1. monoclinic InCr(BF₄)₂ (#12): ML-r2SCAN+U+rVV10 ρ_calc 3.20 g cm⁻³
2. orthorhombic Mg₂Zn₂Al (#65): ML-DFT (r2SCAN) ρ_calc 3.84 g cm⁻³
3. Pt2AuAl (P4/mbm): ML-DFT (r2SCAN) ρ_calc 16.5 g cm⁻³
4. orthorhombic HfFe₂BP (#63): ML-DFT (r2SCAN) ρ_calc 9.3 g cm⁻³
5. orthorhombic Ti₃Te₅ (#31): ML-r2SCAN+rVV10 ρ_calc 6.14 g cm⁻³
6. rhombohedral Mn₃ZnIn₂As₄O₁₄ (#160): ML-r2SCAN+U ρ_calc 4.88 g cm⁻³
7. monoclinic CsRb₂PaO₄ (#12): ML-DFT (r2SCAN) ρ_calc 5.86 g cm⁻³
8. tetragonal HNi₅Ge₃ (#123): ML-r2SCAN+rVV10 ρ_calc 8.61 g cm⁻³
9. orthorhombic MnBiTe₂ (#60): ML-r2SCAN+rVV10 ρ_calc 7.23 g cm⁻³
10. monoclinic AgK₃Tl₂Cl₆ (#12): ML-r2SCAN+rVV10 ρ_calc 3.95 g cm⁻³
11. rhombohedral neodymium aluminium borate (#155): ML-r2SCAN+U ρ_calc 4.20 g cm⁻³
12. tetragonal RbTlMgCoO₄ (#82): ML-hybrid DFT (HSE06) ρ_calc 5.82 g cm⁻³